These calculated values have been blurred a little, so none is exact.

Using approximate r2SCAN (Ansatz, on VASP's structure, k points: 4, spin orbit: False), we find that the dopant segregation energy referenced to the bulk for the indium dopant replacing silicon at site 1 of plane 1, next to 3 Ti, 2 Ge and 1 Si atoms, at the interface between Si₀.₅Ge₀.₅ and amorphous Ti₀.₆₂(Si,Ge)0.38 (sample 3) is about -1.0 eV.
Q: What is the approximate HSE06 + spin-orbit coupling dopant segregation energy referenced to the bulk for C for Si in plane 1 (site 1, with 4 Si as neighbours) at a contact of amorphous Ni0.50Si0.50 on Si, sample 3? A: -0.16 eV.
In the case of a-Ti₀.₅₀Si₀.₅₀/Si (contact sample 1, dopant: Ga_Si, plane 3, site 1, NN: 4 Si), the dopant segregation energy referenced to the bulk from approximate r2SCAN (VASP, relaxed, k points: 4) is -1.1 eV.
If approximate HSE06 (VASP, unrelaxed) is used for Al for Ge in the film (site 6, with 7 Ti and 2 Si as neighbours) at a contact of amorphous Ti0.62(Si,Ge)0.38 on Si0.5Ge0.5, sample 4, the resulting dopant segregation energy referenced to the bulk is about -0.1 eV.
The dopant segregation energy referenced to the bulk that approximate r2SCAN (VASP, unrelaxed) assigns to substitutional S on Si site 7 (4 Ti and 3 Si neighbours) in plane 1 of the a-Ti₀.₅₀Si₀.₅₀/Si contact (wide sample 4) is about -1.00 eV.
The approximate HSE06 + spin-orbit coupling dopant segregation energy referenced to the bulk for Ga for Ge in the film (site 9, with 5 Ti, 1 Ge and 2 Si as neighbours) at a contact of amorphous Ti0.50(Si,Ge)0.50 on Si0.5Ge0.5, sample 4 is about -0.6 eV.
Based on approximate HSE06 + spin-orbit coupling, the dopant segregation energy referenced to the bulk for selenium incorporated in the film on the germanium site surrounded by 4 titanium and 1 germanium atoms (site 7) in sample 2 of germanium contacted with amorphous Ti₀.₅₀Ge₀.₅₀ is estimated at about -2.95 eV.
Modelling the As dopant occupying void site 1, surrounded by 1 Ti, 3 Ge and 4 Si atoms, in the film of amorphous-Ti₀.₅₀(Si,Ge)0.50-on-Si₀.₅Ge₀.₅ contact sample 14 with approximate r2SCAN (Ansatz, on VASP's structure, force limit: 0.01), one finds that the dopant segregation energy referenced to the bulk is 1.7 eV.
The dopant segregation energy referenced to the bulk for a-Ti₀.₃₃Si₀.₆₇/Si (contact sample 4, dopant: In_Si, plane 3, site 1, NN: 4 Si), according to approximate HSE06 + spin-orbit coupling, is -0.1 eV.
With approximate HSE06 + spin-orbit coupling, the dopant segregation energy referenced to the bulk for Ga_Ge at the a-Ti₀.₅₀(Si,Ge)0.50/Si₀.₅Ge₀.₅ interface (layer 1, site 4, neighbors: 3 Ti + 2 Ge + 1 Si, sample 9) is -0.93 eV.
The dopant segregation energy referenced to the bulk obtained with approximate r2SCAN (VASP, relaxed, force limit: 0.01) for sample 6 of the Si₀.₅Ge₀.₅/amorphous Ti₀.₅₀(Si,Ge)0.50 junction with P in place of Si at site 3 of plane 1 (adjacent to 4 Ti and 2 Si) is -1.40 eV.
Approximate r2SCAN (VASP, relaxed, spin orbit: False) predicts the dopant segregation energy referenced to the bulk for In_Si at the a-Ni₀.₅₀(Si,Ge)0.50/Si₀.₅Ge₀.₅ contact (sample 3, plane 4, site 2, neighbours: 2 Ge, 2 Si) to be about -0.53 eV.
System: substitutional Al on Ge site 3 of plane 3, with 3 Ge and 1 Si nearest neighbors, in sample 4 of an amorphous Ti₀.₃₃(Si,Ge)0.67 contact to Si₀.₅Ge₀.₅; functional: approximate r2SCAN (VASP, relaxed); dopant segregation energy referenced to the bulk: about -0.84 eV.
For a-Ti₀.₅₀Si₀.₅₀/Si (contact sample 14, dopant: B_Si, plane 3, site 4, NN: 4 Si), the dopant segregation energy referenced to the bulk at the approximate r2SCAN (VASP, relaxed, force limit: 0.01, k points: 4) level of theory is about -0.4 eV.
